Output of a DFT surrogate for possibly hypothetical materials (not simulated directly)

When Al1 In1 La4(001) [P-42m] is calculated with an ML model of the study of adsorption in HSE06 (starting from r2SCAN's structures), the E_ads(S) from HSE06 is -3.58 eV.

We ran ML-r²SCAN on Pd2 Sb3 Te1(10-12) [P-3m1] and found that its r²SCAN ΔE_ads(H) is 0.20 eV.